Machine-learning estimates, not calculations

ML-predicted HSE06 run on α-quartz SiO2 [P3221], I on O's site next to a vacancy of Si (remark: shallow levels aren't counted) finished: (+1/0) level relative to the valence band maximum = 4.1 eV
estimated HSE06 run on GaAs, defect pair of Si incorporated on the As sublattice and Hf incorporated on the Ga sublattice finished: binding energy E_b for Hf_Ga (q = +1) + Si_As (q = -1) → (Hf_Ga–Si_As) (q = 0) (energy cost of separating the pair) = 0.41 eV
ML-HSE06 run on anatase TiO2, defect pair of Mn incorporated on the Ti sublattice and F incorporated on the O sublattice (remark: shallow levels aren't counted) finished: donor ionization energy (+1/0) = 1.47 eV
surrogate HSE06 run on 4H-SiC, defect pair of a H interstitial defect and Sb incorporated on the C sublattice finished: binding energy E_b for Sb_C (q = +1) + H_i (q = -1) → (Sb_C–H_i) (q = 0) (energy cost of separating the pair) = 0.88 eV
estimated HSE06 run on antiferrodistortive TiSrO3, defect pair of a Fe interstitial defect and Sc incorporated on the Ti sublattice finished: binding energy E_b for Sc_Ti (q = -1) + Fe_i (q = +2) → (Sc_Ti–Fe_i) (q = +1) (energy cost of separating the pair) = 0.12 eV
ML-predicted HSE06 run on α-SnO [P4/nmm], Y on Sn's site next to interstitial Cr finished: binding energy E_b for Y_Sn (q = +1) + Cr_i (q = +2) → (Y_Sn–Cr_i) (q = +3) (energy cost of separating the pair) = -0.31 eV
surrogate HSE06 run on cubic BAs [F-43m], Mg on B's site next to interstitial Cr finished: binding energy E_b for neutral pair from neutral constituents (energy cost of separating the pair) = 2.04 eV
ML-predicted HSE06 run on ZrHfO4 [Pc], defect pair of a Mn interstitial defect and Ca incorporated on the Hf sublattice, ordered alloy structure finished: binding energy E_b for Fermi level at the host's own trapped hole's level (energy cost of separating the pair) = 1.17 eV
surrogate HSE06 run on InGaZnO4 [P2/m], As on O's site next to Lu on Zn's site, an ordered alloy (remark: shallow levels aren't counted) finished: (+2/+1) level relative to the valence band maximum = 1.54 eV
surrogate HSE06 run on monoclinic ZrO2, defect pair of an O vacancy defect and an O vacancy defect (remark: shallow levels aren't counted) finished: (+3/+2) level relative to the valence band maximum = 3.49 eV
ML-HSE06 run on α-Al2O3, defect pair of Zn incorporated on the Al sublattice and Re incorporated on the Al sublattice (remark: shallow levels aren't counted) finished: (+2/+1) level relative to the valence band maximum = 1.66 eV
ML-estimated HSE06 run on beta-Ga2O3, defect pair of a Mn interstitial defect and Ca incorporated on the Ga sublattice finished: binding energy E_b for Ca_Ga (q = -1) + Mn_i (q = +2) → (Ca_Ga–Mn_i) (q = +1) (energy cost of separating the pair) = 1.02 eV
ML-estimated HSE06 run on tungstenite (WS2) [P63/mmc], defect pair of Si incorporated on the W sublattice and K incorporated on the W sublattice finished: binding energy E_b for K_W (q = +1) + Si_W (q = 0) → (K_W–Si_W) (q = +1) (energy cost of separating the pair) = 1.58 eV
estimated HSE06 run on polar orthorhombic HfO2, vanadium diffusing interstitially, q = +1 finished: migration barrier = 2.48 eV
estimated HSE06 run on CdTe, defect pair of a Na interstitial defect and P incorporated on the Te sublattice finished: binding energy E_b for p-type limit, E_F = E_v (energy cost of separating the pair) = 0.21 eV
ML-predicted HSE06 run on diamond cubic Si [Fd-3m], P on Si's site next to interstitial Mn (remark: shallow levels aren't counted) finished: (+2/+1) level relative to the valence band maximum = 0.54 eV